Approximate values from a learned model for real and hypothetical materials (not simulated directly)

Calculations on the cubic Nb3Pt (110)/bixbyite Dy2O3 (110) contact with ML-r2SCAN+rVV10 with HSE06 band edges (remark: this method failed a lab check; 4f levels left out) yield an n-type Schottky barrier of 1.15 eV.
With ML-r2SCAN+rVV10, we obtain for C15H11BrO4 (space group P21) a conduction-band effective mass of 8.8 mₑ.